Machine-learning estimates, not calculations

| crystal | method | remark | result |
|---|---|---|---|
| PtSe₂(0001)/TiRe(100) interface | ML-r2SCAN+rVV10 | - | ideal work of separation (W_sep) 2.78 J/m^2 |
| SrPd₂(111)/Ta(111) interface | ML-r2SCAN+rVV10 | - | ideal work of separation (W_sep) 2.58 J/m^2 |
| W₂B(211)/Pd₃S(001) interface | ML-r2SCAN+rVV10 | - | ideal work of separation (W_sep) 3.62 J/m^2 |
| ScRh₃(100)/Ni₃N(0001) interface | ML-r2SCAN+rVV10 | - | ideal work of separation (W_sep) 4.37 J/m^2 |
| Zr(0001)/berlinite-structured AlPO₄(10−12) interface | ML-r2SCAN+rVV10 | this method failed a lab check: a work of adhesion's change between two substrates | separation work 1.89 J/m^2 |
| VTc(110)/LaNi₂(100) interface | ML-r2SCAN+rVV10 | - | ideal work of separation (W_sep) 3.62 J/m^2 |
| Pm-3m TbMg(110) on Fm-3m Pt(100) | ML-r2SCAN+rVV10 | - | ideal work of separation (W_sep) 4.97 J/m^2 |
| Y₄C₅(010)/BeSe(110) interface | ML-r2SCAN+rVV10 | this method failed a lab check: work of separation | ideal work of separation (W_sep) 1.63 J/m^2 |
| HfN(100)/Sc₂Si₂O₇(110) interface | ML-r2SCAN+rVV10 | this method failed a lab check: work of separation | ideal work of separation (W_sep) 1.86 J/m^2 |
| Ti₃Al(20-21)/Pa(110) interface | ML-r2SCAN+rVV10 | - | ideal work of separation (W_sep) 3.49 J/m^2 |
| P3221 SiO2(10-10) on P-3m1 SrMg2Bi2(0001) | ML-r2SCAN+rVV10 | - | ideal work of separation (W_sep) 2.1 J/m^2 |
| I4/m Ti5Se4(110) on P63/mmc TaS2(0001) | ML-r2SCAN+rVV10 | - | ideal work of separation (W_sep) 1.15 J/m^2 |
| LaSb(100)/Ag₃PS₄(100) interface | ML-r2SCAN+rVV10 | this method failed a lab check: work of separation | ideal work of separation (W_sep) 0.91 J/m^2 |
| YSi(111)/MgV₂O₆(001) interface | ML-r2SCAN+rVV10 | this method failed a lab check: work of separation | ideal work of separation (W_sep) 1.67 J/m^2 |
| Ir(001)/litharge-structured SnO(001) interface | ML-r2SCAN+rVV10 | this method failed a lab check: a work of adhesion's change between two substrates | separation work 2.39 J/m^2 |
| Co₂FeAl(110)/cubic CdS(110) interface | ML-r2SCAN+rVV10 | this method failed a lab check: work of separation | ideal work of separation (W_sep) 1.87 J/m^2 |
| Ce(111) on CaTiO3(100) (orthorhombic perovskite structure) | ML-r2SCAN+rVV10 | this method failed a lab check: a work of adhesion's change between two substrates | separation work 1.99 J/m^2 |
| YbIn(110)/WTe₂(001) interface | ML-r2SCAN+rVV10 | - | ideal work of separation (W_sep) 1.05 J/m^2 |
| P-3m1 CaI2(0001) on P63/mmc CaIn2P2(0001) | ML-r2SCAN+rVV10 | - | ideal work of separation (W_sep) 0.28 J/m^2 |
| Ta₅B₆(010)/VP(10-10) interface | ML-r2SCAN+rVV10 | - | ideal work of separation (W_sep) 4.44 J/m^2 |
| Pt₃Ge₂(101)/Bi(0001) interface | ML-r2SCAN+rVV10 | - | ideal work of separation (W_sep) 0.93 J/m^2 |
| MgI₂(01-11)/GaAs(110) interface | ML-r2SCAN+rVV10 | - | ideal work of separation (W_sep) 0.33 J/m^2 |
| P-62m Pt2Ge(10-10) on Cmcm Nb2B3(010) | ML-r2SCAN+rVV10 | - | ideal work of separation (W_sep) 4.41 J/m^2 |
| YCu₅(0001)/Tc(0001) interface | ML-r2SCAN+rVV10 | - | ideal work of separation (W_sep) 3.9 J/m^2 |
| PtSn(10-11)/TiRu(100) interface | ML-r2SCAN+rVV10 | - | ideal work of separation (W_sep) 4.2 J/m^2 |
| HoTl(100)/Ta₂C(10-10) interface | ML-r2SCAN+rVV10 | - | ideal work of separation (W_sep) 4.25 J/m^2 |
| Ir(001) on SnO2(100) (rutile structure) | ML-r2SCAN+rVV10 | this method failed a lab check: a work of adhesion's change between two substrates | separation work 2.39 J/m^2 |
| Pm-3n Mo3Ge(111) on Fm-3m Co2MnSi(111) | ML-r2SCAN+rVV10 | - | ideal work of separation (W_sep) 5.31 J/m^2 |
| Pbcn Rh2O3(010) on Fm-3m GeTe(110) | ML-r2SCAN+rVV10 | - | ideal work of separation (W_sep) 1.35 J/m^2 |
| TaNi₂(001)/TbNiSb(110) interface | ML-r2SCAN+rVV10 | this method failed a lab check: work of separation | ideal work of separation (W_sep) 2.94 J/m^2 |
| Ga₂AsP(001) [zincblende (100)]/NdSF(001) interface | ML-r2SCAN+rVV10 | - | ideal work of separation (W_sep) 0.98 J/m^2 |
| Fm-3m PrH2(110) on R-3m KNdTe2(10-14) | ML-r2SCAN+rVV10 | this method failed a lab check: work of separation | ideal work of separation (W_sep) 0.73 J/m^2 |